Estimated by a model fitted to DFT

According to estimated r2SCAN+rVV10, triiron silicide (111) (Fm-3m) on top of cadmium tin phosphide (110) (I-42d) (remark: this method failed a lab check: work of separation) has a work of separation of 2.48 J/m².
At the estimated r2SCAN+rVV10 level, YPt2(110) (Fd-3m) on top of PtIn2(110) (Fm-3m) shows a work of separation of 2.44 J/m².
According to estimated r2SCAN+rVV10, aluminum(111) on top of silica(111) (α-cristobalite structure) (remark: this method failed a lab check: a work of adhesion's change between two substrates) has a work of separation of 0.82 J/m².
At the estimated r2SCAN+rVV10 level, trivanadium silicide (100) (Pm-3n) on top of Nb3Al2C(100) (P4132) shows a work of separation of 4.17 J/m².